| formula | theory | remark | n-type Schottky barrier [eV] |
|---|---|---|---|
| YCu2 on AlGaAs2(110) | ML-r²SCAN with HSE06 band edges | this method failed a lab check | 0.72 |